Surrogate-model predictions

compound & method & remark & work of separation [J/m²] \\
\hline
Cmcm CrB (010) on C2/m As$_2$Te$_3$ (100) & ML-r2SCAN+rVV10 & this method failed a lab check: work of separation & 3.12 \\
Im-3m Li (110) on P6$_3$/mmc ScAl$_3$C$_3$ (0001) & ML-r2SCAN+rVV10 & this method failed a lab check: work of separation & 1.82 \\